At the ML-HSE level, S incorporated on the N sublattice (S_N) in SnP2N4 (Pna2_1) (remark: further charges may be stable) shows a (+/0) defect level below the bottom of the conduction band of 1.07 eV. At the ML-r²SCAN+rVV10 with HSE06 band edges level, Co incorporated on the Al sublattice (Co_Al) in Sr2AlGeP (P2_1/m) (remark: further charges may be stable) shows a (+/0) defect level below the bottom of the conduction band of 0.65 eV. According to ML-DD-RSH-CAM, an interstitial H atom (H_i) in Mg3MoN4 (Pmn2_1) (remark: further charges may be stable) has a (+/0) defect level below the bottom of the conduction band of 1.57 eV. At the ML-HSE level, Ge on As's site in Ba(AsF6)2 (P1) (remark: further charges may be stable) shows a (+/0) defect level below the bottom of the conduction band of 7.71 eV. According to ML-r²SCAN with HSE06 band edges, Ta incorporated on the Hf sublattice (Ta_Hf) in ordered Hf0.25Zr0.75O2 (P1) (remark: further charges may be stable) has a (+/0) defect level below the bottom of the conduction band of 1.15 eV. At the ML-DD-RSH-CAM level, interstitial S in AgSbS2 (Pnma) (remark: further charges may be stable) shows a (+/0) defect level below the bottom of the conduction band of 1.48 eV. At the ML-r²SCAN with HSE06 band edges level, C incorporated on the O sublattice (C_O) in ordered Sr0.75Ca0.25O (Cmmm) (remark: further charges may be stable) shows a (+/0) defect level below the bottom of the conduction band of 2.79 eV. According to ML-HSE, vanadium incorporated on the Mg sublattice in ordered Mg0.5Cd0.5Te (R3m) (remark: further charges may be stable) has a (+/0) defect level below the bottom of the conduction band of 1.42 eV. According to ML-r²SCAN+rVV10 with HSE06 band edges, an Ag antisite on the K site (Ag_K) in K2Ag2SnS4 (P-1) (remark: further charges may be stable) has a (+/0) defect level below the bottom of the conduction band of 2.16 eV. At the ML-r²SCAN with HSE06 band edges level, S on As's site in La5In15Te3As12S9 (P4nc) (remark: further charges may be stable) shows a (+/0) defect level below the bottom of the conduction band of 0.03 eV. According to ML-HSE, In incorporated on the Cd sublattice (In_Cd) in ordered Cd0.875Zn0.125Te (F-43m) (remark: further charges may be stable) has a (+/0) defect level below the bottom of the conduction band of 0.00 eV. At the ML-HSE level, an interstitial H atom (H_i) in rhodium trifluoride (R-3c) (remark: further charges may be stable) shows a (+/0) defect level below the bottom of the conduction band of 1.02 eV.